The following values are all machine-learning estimates of the named functional's results, rather than calculations or measurements. Some random noise has been added.

For the impurity-modified work of separation for N-ended ε-TaN-type TaN(11-21) coated with Na(110), with 3.8e14 atoms/cm² of P at the boundary (remark: not checked against measurements), the ML-estimated r2SCAN value is 1.5 J/m².
The ML-estimated HSE06 neutral complex binding energy for Cd occupying one Ge site in the first coordination shell of H at a site normally held by Ge in Ge is about 1.20 eV.
For the defect in Si made by adding a single Ta interstitial to the dopant-decorated vacancy TeV, the interstitial binding energy (relative to the existing neutral cluster and a distant neutral interstitial, positive if bound) expected from ML-estimated HSE06 is 3.1 eV.
ML-estimated HSE06 binding energy (energy released when two neutral defects form a neutral pair) for the 1NN complex of the Zr interstitial with one Pt atom in an interstitial position in Ge (Fd-3m): 1.26 eV.
What does ML-estimated HSE06 give for the defect-defect binding energy of a pair of adjacent defects in wurtzite ZnO comprising the Na interstitial and one Hf atom in an interstitial position (remark: all defects neutral)? 1.3 eV.
If ML-estimated r2SCAN is used for one S atom in an interstitial position at the interface of VH2 on Si(001) (remark: an idealized interface), the resulting interface segregation energy (referenced to the dopant inside the semiconductor, negative if the best interface site attracts it) is -2.7 eV.
Next is an interstitial N atom placed at the Sr-on-Si(001) interface (remark: an idealized interface), where ML-estimated r2SCAN puts the best-site segregation energy at about -2.6 eV.
The ML-estimated HSE06 total binding energy (energy released on assembling the neutral cluster from isolated neutral defects) for a vacancy whose nearest neighbours include one Ge and two Be in silicon is 3.87 eV.
For the interface segregation energy (lowest-energy interface site minus semiconductor bulk site) for a substitutional Zn atom at the interface between YTe and Si(111) (remark: an idealized interface), the ML-estimated r2SCAN value is -1.6 eV.
According to ML-estimated r2SCAN+rVV10, the relaxed adhesion energy (work per area to split the interface, minimized over which surface keeps the impurity) for a layer of Na(110) on a substrate of TaN-ended TaN(0001) (ε-TaN structure) with F at 0.88 monolayer coverage sandwiched between them (remark: this method has passed no lab check, and failed one on pairs that react) equals 1.6 J/m2.
Here the relaxed separation energy per unit area for the NiAl(110)/rock salt-type TiC(110) boundary decorated with Al at a coverage of 2/3 ML (remark: this method has passed no lab check, and failed one on pairs that react) is given by ML-estimated r2SCAN+rVV10 as 2.47 J/m².
[ML-estimated r2SCAN] The impurity-modified work of separation for the CoAl(110)/TaN(10-10) (tungsten carbide structure) stack with 2.6e14 atoms/cm² of S between the layers (remark: not checked against measurements) is 0.1 J/m².
